Compound & Space group & Method & Energy of formation [eV per atom] \\
\hline
barium lanthanum gallium oxide (BaLaGaO$_{4}$) & P2$_{1}$/m, No. 11 & ML-r2SCAN+U & -3.0 \\
intermetallic AcZr$_{2}$GaCu$_{3}$ & Pmn2$_{1}$, No. 31 & ML-r2SCAN meta-GGA & -0.3 \\
CaLa$_{2}$GeO$_{6}$ & P2$_{1}$/c, No. 14 & ML-r2SCAN meta-GGA & -3.1 \\
FeSiInO5 & Pmm2 & ML-r2SCAN+U & -2.2 \\
Cr3Nb(PO4)6 & R3 & ML-r2SCAN+U & -2.3 \\
intermetallic Ti$_{3}$NbMg$_{2}$ & Cmmm, No. 65 & ML-r2SCAN meta-GGA & 0.1 \\
LiDyAl$_{2}$SiSn$_{2}$ & Pm-3m, No. 221 & ML-r2SCAN+rVV10 & -0.2 \\
intermetallic CdBi$_{2}$ & I4$_{1}$22, No. 98 & ML-r2SCAN+rVV10 & 0.0 \\